Zr-Ni-Au-Al compound Zr2Ni3AuAl2 in P3m1, #156 | ML-DFT (r2SCAN) | root-mean-square Fermi velocity: 4.6 ×10⁵ m/s
Tm-Ru compound TmRu5 in P2/m, #10 | ML-DFT (r2SCAN) | root-mean-square Fermi velocity: 3.6 ×10⁵ m/s
SrPtZn in P213 | ML-DFT (r2SCAN) | root-mean-square Fermi velocity: 5.7 ×10⁵ m/s
Nb-Mn compound NbMn2 in Pnma, #62 | ML-DFT (r2SCAN) | root-mean-square Fermi velocity: 1.6 ×10⁵ m/s